{"compound": "ekanite (Ca2ThSi8O20)", "system": "point defect In_Th", "method": "ML-HSE06 hybrid DFT", "remark": "further charges may be stable", "(−/0) acceptor level above the valence band [eV]": 1.39}
{"compound": "ordered Mg4In0.4Ga0.6Sn4", "space_group": "I4/mmm, #139", "method": "ML-r2SCAN meta-GGA", "G-modulus [GPa]": 13.5}
{"compound": "Rb4BeAs2(10-11) surface", "space_group": "R-3m, #166", "system": "from the bulk band edges", "method": "ML-r2SCAN+rVV10", "ionization potential (IP) [eV]": 2.18}
{"compound": "Au2CuSbSe4", "space_group": "I-42m, #121", "method": "ML-r2SCAN+rVV10", "estimated E_gap [eV]": 0.00}
{"compound": "MgHf3As4(010) surface", "space_group": "Cmmm, #65", "method": "an ML model of the study of adsorption in HSE06 (starting from r2SCAN's structures)", "adsorption energy E_ads of Cl at the HSE06 level [eV]": -1.50}
{"compound": "(SnO2)0.634(Al2O3)0.22(SiO2)0.146 glass", "method": "ML-r2SCAN+rVV10", "remark": "a learned potential made the glass", "ρ [g/cc]": 5.10}
{"compound": "BaAu2(SO4)4(001) surface", "space_group": "C2/m, #12", "system": "from the bulk band edges", "method": "ML-r2SCAN meta-GGA", "ionization potential (IP) [eV]": 8.17}
{"compound": "amorphous Al51Cu49 oxide", "method": "ML-r2SCAN+rVV10", "remark": "a learned potential made the glass", "ρ [g/cc]": 4.16}
{"compound": "Ba3Sr3Be3Se2O13", "space_group": "R3, #146", "method": "ML-r2SCAN meta-GGA", "formation energy from the elements [eV atom⁻¹]": -2.54}
{"compound": "Rb3CaNp2O9", "space_group": "P3m1, #156", "system": "300 K", "method": "ML-r2SCAN+U", "isotopically pure lattice thermal conductivity [W/(m K)]": 2.64}
{"compound": "Al2O2(CN2)", "space_group": "P6_3/mmc, #194", "system": "(10-11) face, from the bulk band edges", "method": "ML-r2SCAN meta-GGA", "ionization potential (IP) [eV]": 6.84}
{"compound": "VFeB4(21-30) surface", "space_group": "P6/mmm, #191", "method": "ML-r2SCAN+rVV10", "specific surface energy [J/m²]": 2.91}